# Machine-learning estimates for materials that may not exist

## magnesium aluminate (Fd3̄m), v_O, in the growth limit that most favours this defect
ML-r2SCAN with HSE06 band edges results
remark: further charges may be stable
defect formation energy with EF halfway between the VBM and CBM: 1.06 eV

## La₂TlZnPH₂O₈ (P6₃mc), Ni_O, in the growth limit that most favours this defect
ML-r2SCAN with HSE06 band edges results
remark: further charges may be stable
defect formation energy with EF halfway between the VBM and CBM: 3.81 eV

## CsLaCdO₃ (P2₁/m), Cdᵢ, in the growth limit that most favours this defect
ML-r2SCAN with HSE06 band edges results
remark: further charges may be stable
defect formation energy with EF halfway between the VBM and CBM: 1.09 eV

## HgBe₃Te₄ (P4̄3m), v_Be, in the growth limit that most favours this defect
ML-r2SCAN with HSE06 band edges results
remark: further charges may be stable
defect formation energy with EF halfway between the VBM and CBM: 0.05 eV